Estimated by a model fitted to DFT

We ran ML-predicted r²SCAN+rVV10 on hexagonal boron nitride (0001)/α-Cr2O3(0001) and found that its work of separation is 0.44 J/m².
We ran ML-predicted r²SCAN+rVV10 on B2 ErMg(100)/rock-salt magnesium oxide (100) (remark: this method failed a lab check: work of separation) and found that its work of separation is 0.94 J/m².
When Pnma TiSi(210) on Pm-3m YAg(110) is calculated with ML-predicted r²SCAN+rVV10, the work of separation is 2.26 J/m².
When cubic zirconium dodecaboride (100)/ferroelectric orthorhombic zirconia(100) is calculated with ML-predicted r²SCAN+rVV10 (remark: this method failed a lab check: work of separation), the work of separation is 2.37 J/m².